ML estimates for materials that may not exist (not first-principles results).

When Cd4SF4 (space group C2/m) is calculated with ML-hybrid DFT (HSE06), the predicted E_gap is 1.2 eV. When Y3InSe6 (space group Cmc21) is calculated with ML-hybrid DFT (HSE06), the predicted E_gap is 2.3 eV. When BaBiTe2F (space group P4/nmm) is calculated with ML-HSE06 with spin-orbit coupling, the predicted E_gap is 0.4 eV. When Rh2Ge3S3 (space group R-3) is calculated with ML-hybrid DFT (HSE06), the predicted E_gap is 1.2 eV. When Mg2In2O5 (space group Ima2) is calculated with ML-hybrid DFT (HSE06), the predicted E_gap is 2.6 eV. When BaMnNi4O4 (space group I-4m2) is calculated with ML-HSEsol, the predicted E_gap is 0.7 eV. We ran ML-hybrid DFT (HSE06) on C4H9O3ReS (space group P212121) and found that its predicted E_gap is 3.7 eV. When Ga2Cu2PtAu4 (space group P-42m) is calculated with ML-hybrid DFT (HSE06), the predicted E_gap is 0.0 eV. When DyYC2N4F2 (space group Cmcm) is calculated with ML-hybrid DFT (HSE06) (remark: 4f levels left out), the predicted E_gap is 4.4 eV. We ran ML-hybrid DFT (HSE06) on ZnH10SeSO12 (space group P3121) and found that its predicted E_gap is 6.0 eV. We ran ML-hybrid DFT (HSE06) on MnNb2S6 (space group C2/m) and found that its predicted E_gap is 0.0 eV. We ran ML-hybrid DFT (HSE06) on NaCu2PdF8 (space group C2/m) and found that its predicted E_gap is 1.8 eV.